ML estimates (not simulated directly).

Calculations on monoclinic B2PtS4 [P21/c, No. 14] with ML-r2SCAN shifted to the HSE06 gap yield a double refraction at long wavelengths of 0.4. With ML-r2SCAN+U+rVV10 shifted to the HSE06 gap, we obtain for portlandite (CaH2O2) a double refraction at long wavelengths of 0.015.